Values estimated by a neural network:

monoclinic LaCuSi₃ in P2/m
functional: ML-DFT (r2SCAN)
lowest plasmon: 15.1 eV

orthorhombic BaCdGa₂Si in Imm2
functional: ML-DFT (r2SCAN)
lowest plasmon: 12.0 eV